A fitted model's guesses for known or invented materials

ML-r2SCAN+rVV10 gives Ni(111) on a β-NaFeO2-structured LiGaO2(010) substrate (remark: this method failed a lab check) a work of separation W_sep of 1.58 J m⁻².

ML-r2SCAN+rVV10 gives Ga(010) on a ζ-Fe2N-structured V2C(110) substrate (remark: this method failed a lab check) a work of separation W_sep of 3.25 J m⁻².

ML-r2SCAN+rVV10 predicts that CuPd(110) on a Ga-terminated 211 MAX-structured Ti2GaC(0001) substrate (remark: this method failed a lab check) has a work of separation W_sep of 3.59 J m⁻².

ML-r2SCAN+rVV10 gives TiN(001) on a baryte-structured BaSO4(001) substrate (remark: this method failed a lab check) a work of separation W_sep of 0.53 J m⁻².

ML-r2SCAN+rVV10 gives CuZn(110) on a molybdenum disilicide-structured MoSi2(001) substrate (remark: this method failed a lab check) a work of separation W_sep of 2.82 J m⁻².

ML-r2SCAN+rVV10 gives CoAl(110) on a SiO2(0001) (quartz type) substrate (remark: this method failed a lab check) a work of separation W_sep of 0.25 J m⁻².

ML-r2SCAN+rVV10 gives Pb(111) on a sinoite-structured Si2N2O(010) substrate (remark: this method failed a lab check) a work of separation W_sep of 0.93 J m⁻².

ML-r2SCAN+rVV10 gives Ru(0001) on a Sc-terminated aluminium diboride-structured ScB2(0001) substrate (remark: this method failed a lab check) a work of separation W_sep of 4.64 J m⁻².

ML-r2SCAN+rVV10 gives CuZn(110) on a M′-fergusonite-structured YTaO4(010) substrate (remark: this method failed a lab check) a work of separation W_sep of 0.53 J m⁻².

ML-r2SCAN+rVV10 predicts that Rh(001) on a rock salt-structured VN(001) substrate (remark: this method failed a lab check) has a work of separation W_sep of 3.03 J m⁻².

ML-r2SCAN+rVV10 predicts that Ru(0001) on YAlO3(010) (orthorhombic perovskite structure) (remark: this method failed a lab check) has a work of separation W_sep of 2.20 J m⁻².

ML-r2SCAN+rVV10 gives Mg(0001) on a rock salt-structured VN(110) substrate (remark: this method failed a lab check) a work of separation W_sep of 2.46 J m⁻².

ML-r2SCAN+rVV10 gives Bi(0001) on a ruthenium diboride-structured OsB2(210) substrate (remark: this method failed a lab check) a work of separation W_sep of 1.16 J m⁻².

ML-r2SCAN+rVV10 predicts that Cd(0001) on a C40-structured NbSi2(11−21) substrate (remark: this method failed a lab check) has a work of separation W_sep of 1.56 J m⁻².

ML-r2SCAN+rVV10 gives Sb(0001) on a B-terminated CuAl2-structured Mo2B(001) substrate (remark: this method failed a lab check) a work of separation W_sep of 1.21 J m⁻².

ML-r2SCAN+rVV10 predicts that TiN(001) on a rutile-structured SnO2(101) substrate (remark: this method failed a lab check) has a work of separation W_sep of 2.23 J m⁻².

ML-r2SCAN+rVV10 gives Re(0001) on PtCoO2(01−12) (delafossite structure) (remark: this method failed a lab check) a work of separation W_sep of 3.03 J m⁻².

ML-r2SCAN+rVV10 predicts that Ni(111) on Mo-ended Mo3Si(001) (A15 structure) (remark: this method failed a lab check) has a work of separation W_sep of 4.19 J m⁻².

ML-r2SCAN+rVV10 gives Re(0001) on a V-terminated cubic perovskite-structured SrVO3(001) substrate (remark: this method failed a lab check) a work of separation W_sep of 2.50 J m⁻².

ML-r2SCAN+rVV10 predicts that Ga(010) on a fluorite-structured CaF2(111) substrate (remark: this method failed a lab check) has a work of separation W_sep of 0.26 J m⁻².

ML-r2SCAN+rVV10 predicts that Pt(111) on a C40-structured TaSi2(11−21) substrate (remark: this method failed a lab check) has a work of separation W_sep of 4.80 J m⁻².

ML-r2SCAN+rVV10 gives La(001) on SnO2(110) (rutile structure) (remark: this method failed a lab check) a work of separation W_sep of 3.71 J m⁻².

ML-r2SCAN+rVV10 predicts that Pb(111) on VB(111) (CrB structure) (remark: this method failed a lab check) has a work of separation W_sep of 1.79 J m⁻².